Estimated by a model fitted to DFT

* rutile SnO2 (space group P42/mnm), Al_Sn-K_i pair: surrogate HSE06 binding energy when E_F lies at mid-gap 0.74 eV
* zircon, ZrSiO4, nearest-neighbour pair of a single Te atom replacing O and Be occupying one Zr site: ML-estimated HSE06 binding energy with pair and constituents neutral 4.61 eV
* monoclinic ZrO2, Ga_Zr-In_Zr pair: ML-HSE06 neutral binding energy 1.36 eV
* alpha-quartz SiO2 (space group P3221), Ag_Si-S_O pair: estimated HSE06 reaction energy gain for Ag_Si(-3) + S_O(0) → Ag_Si–S_O(-3) 1.09 eV
* zinc-blende SiGe (space group F-43m), Be on Si's site next to Cu on Ge's site, an ordered alloy: ML-estimated HSE06 reaction energy gain for Be_Si(-2) + Cu_Ge(0) + 2 h⁺ → Be_Si–Cu_Ge(0) 0.79 eV
* ZB GaAs, Ca on Ga's site next to a vacancy of Ga: estimated HSE06 binding energy (positive if they attract) (Fermi level at the valence band's top) 1.02 eV
* C (space group Fd-3m), Mg on C's site next to interstitial K: ML-HSE06 binding energy (positive if they attract) (Mg_C(-1) + K_i(+1) → Mg_C–K_i(0)) 2.74 eV
* α-SnO, complex of gallium replacing a tin atom and scandium on the tin site: surrogate HSE06 binding energy for Ga_Sn(-1) + Sc_Sn(+1) → Ga_Sn–Sc_Sn(0) 0.33 eV
* wurtzite ZnO, S_O-Y_Zn complex: surrogate HSE06 energy released by the reaction S_O(0) + Y_Zn(+1) → S_O–Y_Zn(+1) -0.18 eV
* CaF2 (space group Fm-3m), P replacing a F atom beside a Ni atom occupying a Ca site: ML-HSE06 binding energy at E_F = the conduction band's bottom 0.29 eV
* wurtzite GaN, Ba_Ga-Sc_Ga pair: ML-estimated HSE06 binding energy when E_F lies at the valence band's top 0.18 eV
* monoclinic HfO2, 1NN complex of C substituting for O with Fe on the Hf sublattice: ML-predicted HSE06 energy gain upon C_O(+3) + Fe_Hf(-1) → C_O–Fe_Hf(+2) 2.84 eV
* HfZrO4 (space group Pc), empty O lattice site as a nearest neighbour of Cu substituting for Zr, an ordered alloy: ML-HSE06 binding energy (positive if they attract) (Cu_Zr(0) + v_O(+2) → Cu_Zr–v_O(+2)) 1.26 eV
* rhombohedral LaAlO3 (space group R-3c), Cu_La-La_i pair: ML-predicted HSE06 neutral complex dissociation energy 9.83 eV
* wurtzite AlN, complex of Fe substituting for Al and Y at a site normally held by Al at nearest-neighbour separation: ML-HSE06 binding energy associated with Fe_Al(-1) + Y_Al(0) → Fe_Al–Y_Al(-1) 0.17 eV
* sphalerite ZnSe, Al_Zn-B_Zn pair: ML-estimated HSE06 complex binding energy for total charge 0 0.53 eV
* quartz-type GeO2, Cu_Ge substitutional defect and the Ag-on-Ge substitution side by side: ML-estimated HSE06 binding energy (positive if they attract) (between neutral defects) 1.83 eV
* molybdenite (MoS2) (space group P63/mmc), Ga-on-Mo substitution next to the Cl-on-S substitution: ML-estimated HSE06 binding energy when E_F lies at the valence band's top 0.88 eV
* 2H-WSe2 (space group P63/mmc), single Mo atom replacing W and substitutional Mo on the W site on neighbouring sites: estimated HSE06 binding energy (positive if they attract) (between neutral defects) -0.16 eV
* C-type Y2O3, Ca on Y's site next to Zn on Y's site: estimated HSE06 binding energy evaluated at mid-gap -0.08 eV
* cubic Sc2O3 (space group Ia-3), substitutional Lu on the Sc sublattice next to Y replacing a Sc atom: ML-estimated HSE06 binding energy (positive if they attract) (Lu_Sc(0) + Y_Sc(-2) → Lu_Sc–Y_Sc(-2)) 0.14 eV
* alpha-Al2O3 (space group R-3c), complex of tantalum at an aluminum site and yttrium in place of one aluminum atom: ML-estimated HSE06 binding energy at E_F = the conduction band's bottom 0.82 eV
* monoclinic Ga2O3, Zr_Ga-Cr_i pair: ML-estimated HSE06 complex binding energy with E_F at the host's own trapped hole's level -1.17 eV
* MgO (space group Fm-3m), nearest-neighbor pair of a H interstitial and C substituting for O: ML-estimated HSE06 binding energy (attraction positive) for C_O(-1) + H_i(+1) → C_O–H_i(0) 2.61 eV
* 4H-SiC (space group P63mc), Be on Si's site next to vanadium (V, which isn't a vacancy) on Si's site: surrogate HSE06 association energy (EF at the VBM, > 0 is attractive) 0.37 eV
* BN (space group F-43m), carbon atom at an interstitial site beside potassium on the boron site: ML-estimated HSE06 binding energy associated with K_B(-2) + C_i(-2) → K_B–C_i(-4) -0.98 eV
* InGaZnO4 (space group P2/m), one Na atom in place of a host Ga atom as a nearest neighbour of Ti on the Zn sublattice, an ordered alloy: ML-estimated HSE06 fixed-charge binding energy for Na_Ga(-2) + Ti_Zn(+2) → Na_Ga–Ti_Zn(0) 1.53 eV
* c-In2O3, Br at a site normally held by O adjacent to Hf occupying one In site: ML-estimated HSE06 binding energy when E_F lies at mid-gap -0.55 eV
* cuprite (Cu2O), complex of the S_O substitutional defect and P on the Cu sublattice at nearest-neighbour separation: ML-HSE06 complex binding energy, P_Cu(+1) + S_O(0) → P_Cu–S_O(+1) 0.16 eV
* zinc-blende CdTe, nearest-neighbor pair of a Mn_i interstitial and chlorine in place of one tellurium atom: surrogate HSE06 binding energy (positive if they attract) (Cl_Te(+1) + Mn_i(+1) → Cl_Te–Mn_i(+2)) -0.03 eV
* diamond cubic Si (space group Fd-3m), Zn on Si's site next to interstitial Na: surrogate HSE06 binding energy (positive if they attract) (between neutral defects) 1.58 eV
* beta-Si3N4, extra N atom between lattice sites in the first coordination shell of the Zn-on-Si substitution: surrogate HSE06 binding energy associated with Zn_Si(0) + N_i(+2) → Zn_Si–N_i(+2) 2.47 eV